Surrogate-model predictions

We ran estimated r²SCAN+rVV10 on the WC(10-10)/NbIr3(100) interface and found that its ideal work of separation (W_sep) is 5.67 J/m2. We ran estimated r²SCAN+rVV10 on the ThTe(110)/AgScSe2(0001) interface (remark: this method failed a lab check: work of separation) and found that its ideal work of separation (W_sep) is 1.23 J/m2. When the CaO2(001)/TaON(100) interface is calculated with estimated r²SCAN+rVV10, the ideal work of separation (W_sep) is 1 J/m2. When the Mo3Ge(110)/Pt(110) interface is calculated with estimated r²SCAN+rVV10, the ideal work of separation (W_sep) is 6.33 J/m2.